Estimated by a model fitted to DFT

ML-estimated DFT-HSE06 gives an oxygen self-interstitial complexed with a rhenium substitutional on hafnium in m-HfO₂ (remark: shallow levels aren't counted) a (+/3+) transition level above the valence band of 1.52 eV.
ML-predicted DFT-HSE06 predicts that a selenium substitutional on carbon complexed with a fluorine substitutional on carbon in 4H-SiC (remark: shallow levels aren't counted) has a (2+/3+) triple donor level above the valence band of 1.83 eV.